# A fitted model's guesses

Crystal; Symmetry; System; Functional; Formation energy [eV]
Fe2Sn7O7S2; Pnma; neutral O vacancy, O-rich; ML-r2SCAN+rVV10; 3.83